Estimates from a network trained on simulations for possibly hypothetical materials:

Calculations on Cu vacancy migration in fcc Cu (path: the easiest) with ML-r2SCAN on a learned potential's paths yield an activation energy for migration of 0.8 eV. Calculations on Ti vacancy migration in CrTi [Fd-3m, no. 227] (path: the easiest) with ML-r2SCAN on a learned potential's paths yield an activation energy for migration of 0.5 eV. With ML-HSE06 on a learned potential's paths, we obtain for Ba vacancy migration in Ba3O7Ti2 [I4/mmm, no. 139] (ion charge: 2, path: the easiest) an activation energy for migration of 2.3 eV. Calculations on Te vacancy migration in ordered Zr0.75Ti0.25Te [Pmn21, no. 31] (path: the easiest) with ML-r2SCAN on a learned potential's paths yield an activation energy for migration of 1.9 eV. With ML-r2SCAN on a learned potential's paths, we obtain for Pt hopping between interstitial positions in Ni3Pt7 [P-1, no. 2] (path: the easiest) an activation energy for migration of 0.5 eV. With ML-r2SCAN on a learned potential's paths, we obtain for Ca vacancy migration in Al3Ca5FS9 [Cm, no. 8] (ion charge: 2, path: the easiest) an activation energy for migration of 0.8 eV. With ML-HSE06 on a learned potential's paths, we obtain for Te hopping between interstitial positions in AgBiCs4Te [R3m, no. 160] (path: the easiest) an activation energy for migration of 0.5 eV. Calculations on Sb vacancy migration in Sb2Te3 [R-3m, no. 166] (ion charge: 3, path: the easiest) with ML-HSE06 on a learned potential's paths yield an activation energy for migration of 1.2 eV.